The following values are all machine-learning estimates of the named functional's results, rather than calculations or measurements. Some random noise has been added.

ML-DFT (r2SCAN) film-substrate work of separation (including relaxation, with the impurity remaining on the surface where it is more stable) for the Au (111)-on-WO₃ (001) (monoclinic tungsten trioxide type) interface carrying B at 0.87 monolayer coverage (remark: not checked against measurements): 0.3 J/m^2.
In this work, the film-substrate work of separation (including relaxation, with the impurity remaining on the surface where it is more stable) for Au (111) bonded to TiN (110) (rock salt type) with Cr at a coverage of 0.45 ML in between (remark: this method has passed no lab check, and failed one on pairs that react) at the ML-r²SCAN+rVV10 level is about 3.4 J/m^2.
The ML-r²SCAN+rVV10 value of the relaxed adhesion energy (work per area to split the interface, minimized over which surface keeps the impurity) for TiO2-terminated SrTiO₃ (001) (cubic perovskite type) covered first with 4.9 atoms of S per square nanometre and then with Na (110) (remark: this method failed a lab check: a work of adhesion's change between two substrates) is 1.6 J/m^2.
The film-substrate work of separation (including relaxation, with the impurity remaining on the surface where it is more stable) for Co (0001) on In₂O₃ (011̄2) (corundum structure) with 7.9 F atoms per square nanometre where the two meet (remark: this method failed a lab check: a work of adhesion's change between two substrates), according to ML-r²SCAN+rVV10, is about 1.3 J/m^2.
According to ML-r²SCAN+rVV10, the relaxed separation work for Au (111) on BaSO₄ (100) (baryte type) with H at 6.1 atoms per nm² trapped beneath the film (remark: this method failed a lab check: a work of adhesion's change between two substrates) equals 0.4 J/m^2.
When an interface holding 8.3 atoms/nm² of S between K (110) and MoC (101̄1) (tungsten carbide type) (remark: this method has passed no lab check, and failed one on pairs that react) is treated with ML-r²SCAN+rVV10, the relaxed separation work is 1.8 J/m^2.
System: LaAlO₃ (112̄0) (rhombohedral perovskite type) covered first with Cl at 6.6 atoms per nm² and then with K (110) (remark: not checked against measurements); functional: ML-DFT (r2SCAN); relaxed work of adhesion: about 0.8 J/m^2.
With exchange and correlation described by ML-r²SCAN+rVV10, the work of separation (relaxed, with the impurity staying on whichever surface gives the lower energy) for the Au (111)/Ti-terminated TiB₂ (0001) (aluminium diboride type) boundary decorated with 9.0e14 F atoms per square centimetre (remark: this method has passed no lab check, and failed one on pairs that react) is about 1.0 J/m^2.
The table lists the ML-r²SCAN+rVV10 relaxed separation work for Ta (110) deposited over an amount of S equivalent to 1/3 ML on HfO₂ (001) (tetragonal zirconia structure) (remark: this method failed a lab check: a work of adhesion's change between two substrates) as 1.18 J/m^2.
What does ML-DFT (r2SCAN) give for the relaxed separation work of NiSi (011) (MnP type) coated with In (101), with H at a coverage of 1.18 ML at the boundary (remark: not checked against measurements)? about 0.2 J/m^2.
